{"compound": "Ag2PbP2", "space_group": "Cmcm", "system": "(010) surface", "method": "ML-RPBE", "ΔE_CO* (RPBE) [eV]": -0.04}
{"compound": "Ga2Ag", "space_group": "Pnma", "system": "(210) surface", "method": "ML-r²SCAN", "fluorine adsorption energy calculated with the r²SCAN functional [eV]": -0.80}
{"compound": "(211)-oriented Hf₃Mg₂Zr₃B₁₆ surface", "space_group": "F-43m", "method": "ML-RPBE", "chlorine adsorption energy calculated with the RPBE functional [eV]": -2.22}
{"compound": "(103)-oriented PbLu₃Te₂ surface", "space_group": "Immm", "method": "ML-r²SCAN", "oxygen adsorption energy calculated with the r²SCAN functional [eV]": -1.71}
{"compound": "(100)-oriented SrTm₂O₄ surface", "space_group": "Pnma", "method": "ML-r²SCAN", "fluorine adsorption energy calculated with the r²SCAN functional [eV]": -0.45}
{"compound": "(011)-oriented YTa₂N₄ surface", "space_group": "Cmcm", "method": "ML-RPBE", "hydrogen adsorption energy calculated with the RPBE functional [eV]": -0.64}
{"compound": "(110)-oriented TaIr₆Be surface", "space_group": "Fm-3m", "method": "ML-r²SCAN", "fluorine adsorption energy calculated with the r²SCAN functional [eV]": -1.17}
{"compound": "(104)-oriented Nb₃C surface", "space_group": "I4/mmm", "method": "ML-RPBE", "hydrogen adsorption energy calculated with the RPBE functional [eV]": -1.07}
{"compound": "HfScZnB2", "space_group": "I-43m", "system": "(310) surface", "method": "ML-r²SCAN", "sulfur adsorption energy calculated with the r²SCAN functional [eV]": -3.60}
{"compound": "(116)-oriented ScInPt surface", "space_group": "I4₁/amd", "method": "ML-RPBE", "oxygen adsorption energy calculated with the RPBE functional [eV]": -1.60}
{"compound": "Hf5Sn4", "space_group": "P63/mcm", "system": "(10-12) surface", "method": "ML-RPBE", "ΔE_CO* (RPBE) [eV]": -2.37}
{"compound": "FeCo2Ga4", "space_group": "R-3m", "system": "(01-18) surface", "method": "ML-r²SCAN", "fluorine adsorption energy calculated with the r²SCAN functional [eV]": -0.76}
{"compound": "(110)-oriented Ag₂ZnSiSe₃S surface", "space_group": "Cm", "method": "an ML model of the study of adsorption in HSE06+D4 (starting from r2SCAN+rVV10's structures)", "CO adsorption energy (HSE06+D4) [eV]": -0.49}
{"compound": "Zr6CBi", "space_group": "R-3", "system": "(2-1-13) surface", "method": "an ML model of the study of adsorption in HSE06 (starting from r2SCAN's structures)", "HSE06 adsorption energy of N [eV]": -3.29}
{"compound": "(100)-oriented Mn₂Fe₇ surface", "space_group": "C2/m", "method": "ML-RPBE", "oxygen adsorption energy calculated with the RPBE functional [eV]": -0.94}
{"compound": "(001)-oriented Co₂Be₂Si surface", "space_group": "I4/mmm", "method": "ML-RPBE", "ΔE_OH* (RPBE) [eV]": -0.91}
{"compound": "(121)-oriented FeNi₄ surface", "space_group": "I4/m", "method": "ML-r²SCAN", "oxygen adsorption energy calculated with the r²SCAN functional [eV]": -0.22}
{"compound": "(110)-oriented MnNi₄Te₃ surface", "space_group": "Im-3m", "method": "ML-RPBE", "sulfur adsorption energy calculated with the RPBE functional [eV]": -0.75}
{"compound": "(10-11)-oriented La₂Cu₅Ag₁₂ surface", "space_group": "R-3m", "method": "an ML model of the study of adsorption in HSE06+D4 (starting from r2SCAN's structures)", "CO adsorption energy (HSE06+D4) [eV]": -1.26}
{"compound": "(110)-oriented BaTe surface", "space_group": "F-43m", "method": "an ML model of the study of adsorption in HSE06 (starting from r2SCAN's structures)", "HSE06 adsorption energy of S [eV]": 0.09}
{"compound": "(001)-oriented Li₃Zr₃Se₄S₂ surface", "space_group": "Fddd", "method": "ML-RPBE", "hydrogen adsorption energy calculated with the RPBE functional [eV]": 0.48}
{"compound": "(01-12)-oriented K₄Cr₄Te₇Se surface", "space_group": "R3m", "method": "an ML model of the study of adsorption in HSE06+D4 (starting from r2SCAN+rVV10's structures)", "ΔE_ads of S (HSE06-D4) [eV]": -0.49}
{"compound": "(001)-oriented Ti₅MnPb₂ surface", "space_group": "I4/mcm", "method": "an ML model of the study of adsorption in HSE06 (starting from r2SCAN's structures)", "HSE06 adsorption energy of H [eV]": -1.06}
{"compound": "(11-2)-oriented Pr₉Ni₂Rh surface", "space_group": "P2₁/c", "method": "ML-r²SCAN", "E_ads of NH₃ (r2SCAN) [eV]": -0.90}
{"compound": "(010)-oriented La₂VAu₂ surface", "space_group": "Cmcm", "method": "an ML model of the study of adsorption in HSE06 (starting from r2SCAN's structures)", "HSE06 adsorption energy of F [eV]": -2.53}
{"compound": "Zr6IrSb2", "space_group": "P-62m", "system": "(11-21) surface", "method": "ML-r²SCAN", "hydrogen adsorption energy calculated with the r²SCAN functional [eV]": -1.41}
{"compound": "(001)-oriented Fe₂VSi surface", "space_group": "I4/mmm", "method": "ML-RPBE", "oxygen adsorption energy calculated with the RPBE functional [eV]": -1.21}
{"compound": "Sc10In5Ni4Pt2Au3", "space_group": "P3m1", "system": "(11-20) surface", "method": "ML-r²SCAN", "hydrogen adsorption energy calculated with the r²SCAN functional [eV]": -0.93}
{"compound": "(112)-oriented CuZn₃S₄ surface", "space_group": "P-4m2", "method": "ML-RPBE", "hydrogen adsorption energy calculated with the RPBE functional [eV]": -0.29}
{"compound": "(11-20)-oriented BaHgBi surface", "space_group": "P3m1", "method": "an ML model of the study of adsorption in HSE06+D4 (starting from r2SCAN's structures)", "ΔE_ads of H (HSE06-D4) [eV]": 0.06}
{"compound": "TlTiS2", "space_group": "R-3m", "system": "(10-14) surface", "method": "ML-RPBE", "oxygen adsorption energy calculated with the RPBE functional [eV]": 0.15}
{"compound": "(111)-oriented TaGe₃ surface", "space_group": "Pm-3m", "method": "ML-r²SCAN", "oxygen adsorption energy calculated with the r²SCAN functional [eV]": -0.55}